At the ML-r²SCAN+rVV10 level, Ge4STe3 (space group No. 160) (T/K = 300) shows an isotopically pure lattice thermal conductivity of 2.2 W/(m K).
At the ML-r2SCAN meta-GGA level, GaMg2O8RhSe (space group No. 91) (T/K = 300) shows an isotopically pure lattice thermal conductivity of 17 W/(m K).
At the ML-r2SCAN meta-GGA level, MgSr2(PO4)2 (space group R-3m) (at 300 K) shows an isotopically pure lattice thermal conductivity of 2.3 W/(m K).
According to ML-r²SCAN+rVV10, Ca3SrTe4 (space group No. 194) (T/K = 300) has an isotopically pure lattice thermal conductivity of 5 W/(m K).
According to ML-r²SCAN+rVV10, AsCsS2 (space group No. 15) (T/K = 300) has an isotopically pure lattice thermal conductivity of 0.6 W/(m K).
At the ML-r²SCAN+rVV10 level, Ca6N2S3 (space group No. 167) (T/K = 300) shows an isotopically pure lattice thermal conductivity of 4 W/(m K).
At the ML-r2SCAN meta-GGA level, Bi2Ca3Te6 (space group No. 166) (T/K = 300) shows an isotopically pure lattice thermal conductivity of 1.8 W/(m K).
At the ML-r2SCAN meta-GGA level, LiBa3NbO6 (space group R-3c) (at 300 K) shows an isotopically pure lattice thermal conductivity of 1.6 W/(m K).
According to ML-r2SCAN meta-GGA, Lu3NbO7 (space group Cm) (at 300 K) has an isotopically pure lattice thermal conductivity of 2.6 W/(m K).
At the ML-r2SCAN meta-GGA level, BaO8P2Sn (space group No. 13) (T/K = 300) shows an isotopically pure lattice thermal conductivity of 2.1 W/(m K).
According to ML-r2SCAN meta-GGA, AgBaH6Ir (space group No. 216) (temperature: 300) has a mean lattice thermal conductivity with one isotope of each element at 300 K by the Boltzmann equation in r2SCAN of 1.7 W/(m K).
According to ML-r²SCAN+rVV10, hafnium tetraiodide (space group No. 15) (T/K = 300) has an isotopically pure lattice thermal conductivity of 0.5 W/(m K).
According to ML-r²SCAN+rVV10, Hg14Li3Rb7S22Zn3 (space group No. 2) (temperature: 300) has a mean lattice thermal conductivity with one isotope of each element at 300 K by the Boltzmann equation in r2SCAN of 0.3 W/(m K).
According to ML-r2SCAN meta-GGA, BaI17Rb9Rh2 (space group No. 167) (T/K = 300) has an isotopically pure lattice thermal conductivity of 0.24 W/(m K).
At the ML-r2SCAN meta-GGA level, Cs2SeTe2Ti (space group No. 2) (T/K = 300) shows an isotopically pure lattice thermal conductivity of 0.3 W/(m K).
At the ML-r2SCAN meta-GGA level, BaP2Zn2 (space group No. 164) (T/K = 300) shows an isotopically pure lattice thermal conductivity of 6 W/(m K).
At the ML-r²SCAN+rVV10 level, Hf6IrMo11O48 (space group No. 29) (T/K = 300) shows an isotopically pure lattice thermal conductivity of 1.0 W/(m K).
At the ML-r2SCAN meta-GGA level, CaIrV2O8 (space group I-4m2) (at 300 K) shows an isotopically pure lattice thermal conductivity of 5 W/(m K).
According to ML-r2SCAN meta-GGA, La2TiF5 (space group Pnma) has a mean lattice thermal conductivity with one isotope of each element at 300 K by the Boltzmann equation in r2SCAN of 2.7 W/(m K).
At the ML-r2SCAN meta-GGA level, magnesium tetraphosphide (space group No. 92) shows a mean lattice thermal conductivity with one isotope of each element at 300 K by the Boltzmann equation in r2SCAN of 5 W/(m K).
At the ML-r²SCAN+rVV10 level, Bi3ScSe6 (space group No. 150) (temperature: 300) shows a mean lattice thermal conductivity with one isotope of each element at 300 K by the Boltzmann equation in r2SCAN of 0.9 W/(m K).
At the ML-r²SCAN+rVV10 level, Ag6BiCs6S3 (space group No. 12) (T/K = 300) shows an isotopically pure lattice thermal conductivity of 0.4 W/(m K).
According to ML-r²SCAN+rVV10, C7H11ClN2O2S (space group P-1) (temperature: 300) has a mean lattice thermal conductivity with one isotope of each element at 300 K by the Boltzmann equation in r2SCAN of 1.3 W/(m K).
According to ML-r²SCAN+rVV10, SrThBr6 (space group Pmma) (at 300 K) has an isotopically pure lattice thermal conductivity of 0.9 W/(m K).
At the ML-r2SCAN meta-GGA level, O9SrTa2TiZn (space group No. 2) shows a mean lattice thermal conductivity with one isotope of each element at 300 K by the Boltzmann equation in r2SCAN of 2.6 W/(m K).
According to ML-r2SCAN meta-GGA, EuPbTe2 (space group No. 123) (T/K = 300) has an isotopically pure lattice thermal conductivity of 1.9 W/(m K).
According to ML-r2SCAN meta-GGA, Al4NdO14Pb2Sc3 (space group No. 2) (T/K = 300) has an isotopically pure lattice thermal conductivity of 2.3 W/(m K).
At the ML-r2SCAN meta-GGA level, BaLiSb (space group No. 194) shows a mean lattice thermal conductivity with one isotope of each element at 300 K by the Boltzmann equation in r2SCAN of 3 W/(m K).
According to ML-r2SCAN meta-GGA, La2CdPtO6 (space group P21/c) (at 300 K) has an isotopically pure lattice thermal conductivity of 3 W/(m K).
According to ML-r²SCAN+rVV10, LiNbMoO6 (space group P21/c) has a mean lattice thermal conductivity with one isotope of each element at 300 K by the Boltzmann equation in r2SCAN of 2.3 W/(m K).
According to ML-r²SCAN+rVV10, zinc hexafluoroantimonate (space group No. 2) (T/K = 300) has an isotopically pure lattice thermal conductivity of 1.7 W/(m K).
At the ML-r2SCAN meta-GGA level, GaLiN4Sn2 (space group No. 7) shows a mean lattice thermal conductivity with one isotope of each element at 300 K by the Boltzmann equation in r2SCAN of 42 W/(m K).